Crystal; Symmetry; System; Functional; Remark; Result
Ba1 Ga3 Mn1; Pm-3m; -; ML-r²SCAN; -; shear modulus of elasticity 41 GPa
RbLaSe2(10-11) on top of GaAs(110); -; -; ML-r2SCAN+rVV10 with HSE06 band edges; -; valence band offset ΔEv (positive if lower in GaAs) -0.8 eV
amorphous Al2O3/Pt3La interface; -; -; ML-r²SCAN; "a learned potential made the glass; this method failed a lab check"; effective gate work function φm,eff 4.2 eV
ordered AlSb0.25As0.75; P-43m; neutral antimony vacancy, under antimony-rich conditions; ML-r2SCAN+rVV10; -; defect formation energy 3.8 eV
Mn1 O6 Si2; P4_2/mnm; -; ML-r²SCAN; -; bulk modulus B0 290 GPa
I1 Ra8 Sb5; Cmcm; -; ML-r2SCAN+rVV10; -; electron band mass 0.4 m0
Mg1 Re1; C2/c; -; ML-r2SCAN+rVV10, from the Fermi surface; -; ⟨ħω_p⟩ 4.0 eV
In0.5625Al0.4375As0.4375P0.5625–In0.5Al0.3125Ga0.1875As0.8125P0.1875 heterointerface (substrate: GaAs(001)); -; -; ML-HSE06+SOC; this method failed a lab check; valence band offset ΔEv (positive if lower in In0.5Al0.3125Ga0.1875As0.8125P0.1875) -0.3 eV
Hf0.62Zr0.38O1.63N0.24 glass; -; -; ML-r2SCAN+rVV10; a learned potential made the glass; density 8.1 g cm⁻³
Cr; P4_132; dilute solid solution of manganese; ML-r²SCAN; -; enthalpy of dissolution of the solute from its elemental form 0.3 eV
BaAgSb(11-20) on top of Sr3Ti2O7(001); -; -; ML-r2SCAN+rVV10 with HSE06 band edges; -; valence band offset ΔEv (positive if lower in Sr3Ti2O7) 3.0 eV
K(110) in contact with In2O3(11−20) (corundum type); -; -; ML-r2SCAN+rVV10 with HSE06 band edges; -; barrier height ΦBn -0.7 eV
Ca3 O5 Sn1; R3m; -; ML-r²SCAN; -; mean linear CTE at 300 K 9 ppm/K
Mn1 O3 Sn1; P6_322; (0001) surface; ML-r²SCAN; -; ionisation energy 4.4 eV
Al2SnSe; I-42d; -; ML-r2SCAN and r2SCAN+rVV10; -; static k value 13
ordered CdTe0.875Se0.125; P-42m; -; ML-r2SCAN+rVV10; -; bulk modulus B0 43 GPa